ML-r2SCANh predicts that Gd8Lu7RhO24 (P-1, no. 2) has a static dielectric constant of 18.

ML-r2SCANh gives Tl2WO4 (Cm) a static dielectric constant of 18.

ML-r2SCAN+U, with HSE06's ε∞ gives Ra3ZnNb2O9 (R-3, no. 148) a static dielectric constant of 35.

ML-DFT-r2SCAN gives LiScCr2O8 (C2/m, no. 12) a static dielectric constant of 12.

ML-DFT-r2SCAN predicts that Li2PdO2 (Immm) has a static dielectric constant of 9.

ML-r2SCANh gives GaTa3N6 (P21/m, no. 11) a static dielectric constant of 79.

ML-DFT-HSE06 gives GdGa2As3Se8O4 (P1, no. 1) a static dielectric constant of 9.

ML-DFT-HSE06 predicts that MgV2TeO7 (P-1, no. 2) has a static dielectric constant of 12.

ML-DFT-r2SCAN gives Hf2GeO6 (Pbcn, no. 60) a static dielectric constant of 20.

ML-DFT-r2SCAN gives ZnCd4Bi6O14 (P-1, no. 2) a static dielectric constant of 25.

ML-r2SCAN+U and HSE06 predicts that Na2Ni3O7 (P-1, no. 2) has a static dielectric constant of 9.

ML-DFT-r2SCAN predicts that CsAl3Si2F18 (P-3m1) has a static dielectric constant of 4.4.

ML-DFT-r2SCAN gives Sr4Li2YCoC8N16 (C2/c, no. 15) a static dielectric constant of 10.

ML-r2SCANh predicts that Sr7Al6HfO18 (R-3, no. 148) has a static dielectric constant of 13.

ML-DFT-r2SCAN gives KAs3O8 (P21/m, no. 11) a static dielectric constant of 9.

ML-r2SCAN+U and HSE06 predicts that CrIrMoO6 (P42nm) has a static dielectric constant of 20.

ML-DFT-r2SCAN gives PtS (P42/mmc) a static dielectric constant of 14.

ML-r2SCAN and r2SCAN+rVV10 predicts that CsBaPO4 (Pnma) has a static dielectric constant of 10.

ML-DFT-r2SCAN gives orthorhombic Tb2TiO5 a static dielectric constant of 15.

ML-DFT-r2SCAN predicts that NaSiON (Pna21) has a static dielectric constant of 7.

ML-r2SCAN+U and PBEsol+U predicts that Mn9Ni2Pd6O28 (Pmn21, no. 31) has a static dielectric constant of 18.

ML-r2SCAN and HSE06 gives Ba3Ir2O9 (R-3c, no. 167) a static dielectric constant of 16.

ML-r2SCANh gives PbAuAsO4 (P2/c, no. 13) a static dielectric constant of 13.

ML-r2SCAN and r2SCAN+rVV10 predicts that GaSnTaS5 (P-1, no. 2) has a static dielectric constant of 46.

ML-r2SCAN+U and HSE06 predicts that Be2CrO(PO4)2 (C2/c) has a static dielectric constant of 7.

ML-DFT-r2SCAN predicts that SrMoS4 (I41/a, no. 88) has a static dielectric constant of 12.

ML-r2SCAN+U and HSE06 predicts that AlCuO(PO4) (Pnma, no. 62) has a static dielectric constant of 7.

ML-r2SCAN and r2SCAN+rVV10 predicts that Ba9Ca20Mg3Te24Se8 (P1, no. 1) has a static dielectric constant of 12.

ML-r2SCAN+rVV10 and HSE06 predicts that rhenium tetrachloride (P2/c, no. 13) has a static dielectric constant of 5.6.

ML-DFT-r2SCAN predicts that Ni4V2O9 (P-3c1, no. 165) has a static dielectric constant of 21.

ML-r2SCANh gives Ga2GeTe (I-42d, no. 122) a static dielectric constant of 15.

ML-DFT-HSE06 gives HgSO4 (P21/c) a static dielectric constant of 11.